Crystal	Symmetry	Case	Functional	Remark	Result
RbI	P-3m1	(01-13) surface	ML-r2SCAN+rVV10	-	surface energy 0.19 J/m2
potassium tetrabromogallate (001)	I4/mmm, No. 139	-	ML-r2SCAN+rVV10	-	ionization energy 7.26 eV
amorphous Si0.63La0.33Sc0.04Ox	-	-	ML-r2SCAN with HSE06's shift	a learned potential made the glass; this method failed a lab check	predicted Tauc gap 6.47 eV
amorphous In87Ag13 oxide	-	-	ML-r²SCAN	a learned potential made the glass	static dielectric constant 16.4
InxAl1−xP (x = 0.125)/Zn0.8125Mg0.1875S0.4375Se0.5625 heterojunction, coherently strained to (001)-oriented GaAs	-	-	ML-HSE06+SOC	this method failed a lab check	electron barrier from the first layer into the second 0.25 eV
amorphous SiYAlOx (Si:Y:Al = 81:11:8)	-	-	an ML model of a learned potential	-	density 2.50 g/cm³
C7H6Br2N4Zn	P21/c	-	ML-r²SCAN	-	electronic permittivity by r2SCAN 2.89
AuZn on c-BN(001)	-	-	ML-r²SCAN	-	interface energy 4.63 J/m²
K2Zn3F8	C2/m	-	ML-r²SCAN	-	electronic permittivity 2.06
AcSbTe2I2	Pm, No. 6	-	ML-r²SCAN	-	energy of formation -1.08 eV/atom
AgCdCl6	P-1	-	ML-r2SCAN+rVV10	-	energy of formation -0.77 eV/atom
FeZnBiKO6	Pc, No. 7	-	ML-r2SCAN+U	-	shear modulus 26.5 GPa
Sr2NiSn6	Amm2	-	ML-r²SCAN	-	predicted band gap 0.00 eV
c-BN(001) contacted by SrVO3	-	-	ML-r2SCAN with HSE06 band edges	this method failed a lab check	electron barrier 4.17 eV
C12H16N2O5S	P-1, No. 2	-	ML-r2SCAN+rVV10	-	mean electron mass 7.8 m_e
SnSc2Mg4Cs2Se10	C2/c, No. 15	-	ML-r2SCAN+rVV10	-	hole mass 1.17 m_e